# Output of a DFT surrogate for known or invented materials (not simulated directly)

| Formula | Symmetry | System | Method | E_vac − E_VBM [eV] |
|---|---|---|---|---|
| Na2LiPSe4 | I-4 | (102) surface, from the bulk band edges | ML-HSE06 | 5.72 |